BiCdTe2 (R-3m), neutral Te vacancy, Te-rich | ML-r2SCAN+rVV10 | defect formation enthalpy ΔH_f: 1.1 eV
VCoCuO6 (P2_1, no. 4), v_O^{0} center, O-rich | ML-r²SCAN | defect formation enthalpy ΔH_f: 0.2 eV
Fe2Pd (I4/mmm), neutral Fe vacancy, Fe-rich | ML-r²SCAN | defect formation enthalpy ΔH_f: 1.4 eV
GaAg6O8 (Fm-3m, no. 225), V_O^{0} center, O-rich | ML-r²SCAN | defect formation enthalpy ΔH_f: 0.9 eV